# ML estimates for materials that may not exist (not first-principles results)

According to ML-r2SCAN+SOC, Ir<sub>2</sub>Zn<sub>3</sub>H<sub>12</sub> in P1 has a valence spin splitting coefficient α of 0.227 eV Å.
At the ML-r2SCAN level, Hf<sub>2</sub>Ti<sub>2</sub>Mo<sub>3</sub>Pd<sub>9</sub> in Pmc2<sub>1</sub> shows a permittivity at 633 nm (ε2) of 26.
At the ML-r2SCAN level, CuAl3Se5 in P1 (at 300 K) shows a frequency below which heat is carried (50%) of 33 cm-1.
According to ML-r2SCAN+rVV10 shifted to the HSE06 gap, C2H10Co2F4N2O6As2 in C2/c has a birefringence at long wavelengths of 0.04.
At the ML-r2SCAN level, Pb2Ni7(AsO4)6 in P-1 shows an electron density of states mass of 2.1 m_e.
According to ML-r2SCAN, Si<sub>3</sub>As in I4/mmm has an interband ε2 (1.25 eV) of 3.3.
According to ML-r2SCAN+rVV10, Rb<sub>2</sub>Ag<sub>2</sub>NpTe<sub>4</sub> in C2/m has a distance to the next valence band of its spin of 0.18 eV.
According to ML-r2SCAN with HSE06 band edges, As at the Se position in GeCoSe in P2<sub>1</sub> (at the allowed chemical potentials that minimize its formation energy) (remark: further charges may be stable) has a formation energy with Fermi level at valence band top (charge +1) of 0.8 eV.